At the ML-r2SCANh level, ZnSnP2 [I-42d] shows a static k value of 11.9.
At the ML-r2SCAN with HSE06's shift level, amorphous Al58B42 oxide (remark: a learned potential made the glass; this method failed a lab check) shows an estimated Tauc band gap of 6.50 eV.